- cubic CaAl2 [Fd-3m, #227]: ML-r2SCAN density 2.41 g cm⁻³
- tetragonal Th2CuGa4Al3 [P-4m2, #115]: ML-r2SCAN Poisson's ratio σ 0.292
- trigonal Ti5Ge [P3m1, #156]: ML-r2SCAN heat of formation with spin-orbit effects included -0.25 eV per atom
- cubic LuB12 [Fm-3m, #225], neutral point defect V_B, B-rich: ML-r2SCAN unrelaxed defect formation energy 3.91 eV
- LaPdAlGaGe [P4/nmm]: ML-r2SCAN interband ε2 at 3 eV 14.1
- orthorhombic Rb2SiWS5 [Pmc21, #26]: ML-HSE06 predicted minimum direct band gap 1.82 eV
- monoclinic La3ZnGa3 [C2/m, #12]: ML-r2SCAN smallest principal Drude plasma energy ħω_p 1.51 eV
- rhombohedral Ir3Sn2Ga2 [R-3m, #166]: ML-r2SCAN −ε′/ε″ (633 nm) 0.11